Machine-learning estimates, not calculations

compound & functional & remark & work of separation [J/m²] \\
\hline
F-43m ZnSe(100) on Pnma Sb2Se3(100) & ML-r2SCAN+rVV10 & - & 0.4 \\
Cmcm V2B3 (111) covered by P4/mmm NbIr (101) & ML-r2SCAN+rVV10 & - & 4.7 \\
Pm-3m FeNi3(100) on P6222 NbSi2(10-11) & ML-r2SCAN+rVV10 & - & 4.9 \\
Pm-3m PdCu3(111) on C2/m MgV2O6(10-1) & ML-r2SCAN+rVV10 & this method failed a lab check: work of separation & 1 \\
P6_3/mmc C (0001) covered by I4/mmm MoSi2 (110) & ML-r2SCAN+rVV10 & - & 0.5 \\
Fm-3m RbF (100) covered by Im-3m Mo (110) & ML-r2SCAN+rVV10 & this method failed a lab check: work of separation & 0.3 \\
Pm-3n Nb3Ge(100) on Pm-3m SrMnO3(100) & ML-r2SCAN+rVV10 & this method failed a lab check: work of separation & 4.2 \\
I4/mcm Nb5Ge3 (110) covered by P4_2/mnm TaO2 (101) & ML-r2SCAN+rVV10 & - & 2.9 \\